Estimated by a model fitted to DFT

| crystal | symmetry | system | method | remark | result |
|---|---|---|---|---|---|
| low quartz (silica) | - | germanium-nitrogen pair (Ge_Si–Nᵢ) | estimated HSE06 hybrid DFT | shallow levels aren't counted | donor ionization energy (+/0) 5.17 eV |
| 4H-silicon carbide | - | bismuth-hydrogen pair (Bi_C–H_C) | ML-HSE06 hybrid DFT | shallow levels aren't counted | donor ionization energy (+/0) 2.25 eV |
| diamond cubic silicon | Fd3̄m | complex of a substitutional antimony dopant and a vanadium interstitial defect | ML-predicted HSE06 hybrid DFT | shallow levels aren't counted | double donor level (2+/+) below E_c 0.51 eV |